Source of all values: a machine-learned model estimating the named method's output, not calculations or measurements. Some random noise has been added.

In the surrogate HSE06 description of Bi on Ga's site next to Bi on O's site in β-Ga2O3 (C2/m), the pairing energy (isolated defects minus complex) for neutral defects is about 1.5 eV.
Next is the (F_O + S_O) complex in rutile (titanium dioxide), where surrogate HSE06 puts the binding energy (neutral defects, energy cost of separating the pair) at about 0.5 eV.
The table lists the surrogate HSE06 Eb (> 0 is attractive) for neutral pair from neutral constituents for S on N's site next to interstitial S in beta-Si3N4 (P63/m) as about 3.72 eV.
Surrogate HSE06 predicts the E_bind for neutral pair from neutral constituents (isolated defects minus complex) for Ni on Ti's site next to interstitial N in tetragonal SrTiO3 (I4/mcm) to be about 1.2 eV.
In the surrogate HSE06 description of a Ta–Be defect pair (Taᵢ–Be_Ge) in α-quartz GeO₂, the binding energy (neutral defects, isolated defects minus complex) is 6.60 eV.
Density functional theory with surrogate HSE06 puts the defect-pair binding energy (all species neutral, positive for attraction) for Cl on the S sublattice and a single Si atom replacing Mo in adjacent positions in the 1L-MoS₂ lattice at 2.6 eV.
The short answer is that the surrogate HSE06 binding energy of the complex (energy released on pairing) for neutral pair from neutral constituents for a vacancy of O next to Co on Si's site in HfSiO4 (I41/amd) is 4.4 eV.
The table lists the surrogate HSE06 complex binding energy (neutral pair from neutral constituents, energy cost of separating the pair) for the Li–P complex (Liᵢ–P_{Te}) in cadmium telluride as 1.6 eV.
Here the binding energy (positive if they attract) (between neutral defects) for the complex formed by Cr incorporated on the Sn sublattice and a vacant Sn site in rutile stannic oxide is given by surrogate HSE06 as about 3.01 eV.
Note that the surrogate HSE06 binding energy of the complex (neutral pair from neutral constituents, positive = bound) for interstitial N next to interstitial W in zinc-blende AlAs (F-43m) is about 2.4 eV.
Note that the surrogate HSE06 pair binding energy for the Zr_Mo substitutional defect and an added Mo atom on top of the layer on neighbouring sites in 1L-MoS₂ (remark: all defects neutral) is 1.9 eV.
This section concerns the complex formed by a C interstitial defect and a H interstitial defect in zinc-blende cadmium telluride, whose binding energy (positive if they attract) (between neutral defects) in surrogate HSE06 is about 3.5 eV.
